According to ML-hybrid DFT (HSE06), amorphous As19Ge16Si15Se36S14 (remark: a learned potential made the glass) has a predicted band gap E_g excluding band-tail states of 2.3 eV.
At the ML-r2SCAN+U on a learned potential's paths level, oxygen vacancy diffusion in LaZnO3 in Pnma (path: the easiest) shows a migration energy of 0.7 eV.